RhSb on a c-BN(001) substrate by ML-r²SCAN with HSE06 band edges (remark: this method failed a lab check) => φ_Bn 3.45 eV
Zr₂Rh on a H-terminated diamond(111) substrate by ML-r²SCAN with HSE06 band edges (remark: this method failed a lab check) => φ_Bn 4.13 eV